Approximate values: calculated results with some random noise added.

The table lists the approximate r2SCAN+rVV10 with HSE06 band edges VBO (ZrSeS relative to Mo0.75W0.25Te2) for Mo0.75W0.25Te2 on ZrSeS (remark: unreliable, as it has next to no gap; this method failed a lab check: barrier for holes) as -1.29 eV.
We consider a bilayer with PtSSe on top of HfNI (remark: this method failed a lab check: barrier for holes), for which the approximate r2SCAN+rVV10 with HSE06 band edges VBO (HfNI relative to PtSSe) is 0.80 eV.
In approximate r2SCAN+rVV10 with HSE06 band edges, the CBO (MoSSe relative to PdS2) associated with a bilayer with MoSSe on top of PdS2 is about 0.3 eV.
Using approximate HSE06, we find that the metastable E(+1/+2) - E_VBM for a H–C defect pair (H_i–C_N) in beta-Si3N4 is 0.1 eV.
The predicted binding energy (positive = bound) for O_F (q = 0) + V_F (q = +1) → (O_F–V_F) (q = +1) for a vacancy–O defect pair (VF–OF) in cubic CaF2, using approximate HSE06, is about 0.33 eV.
For reference, the approximate HSE06 + spin-orbit coupling segregation energy ΔE_seg vs. bulk for As substituting for Ge in an amorphous Ti0.50(Si,Ge)0.50 contact film on Si0.5Ge0.5 (sample 7, site 3, 1 Ti and 3 Si neighbors) is about -1.21 eV.
The predicted migration energy barrier along the [0 0 1] direction for Nb migration by the vacancy mechanism in SnO2 (P42/mnm, rutile, on Sn's site, paired with a vacancy of Sn, charge -3), using approximate r²SCAN, is about 4.0 eV.
Approximate r2SCAN+rVV10 with HSE06 band edges puts the VBO (CaZn2As2 relative to CuBSe2) for the trigonal CaZn2As2(0001)/tetragonal CuBSe2(110) interface at 1.6 eV.
Using approximate r2SCAN+rVV10 with HSE06 band edges, we find that the n-type barrier height for cubic VN(100) on top of chalcopyrite-type CuPN2(101) (remark: this method failed a lab check: a barrier's change between two metals on one substrate) is 2.33 eV.
Going by approximate r²SCAN, the substitutional impurity energy on the indium site in the bulk region of In0.5Al0.5As, referenced to the principal interface site for Cd in place of Al, Ga or In at the interface of In0.5Al0.5As on In0.5Ga0.5As(001) (1.44×10¹⁴ per cm²) should be 0.25 eV.
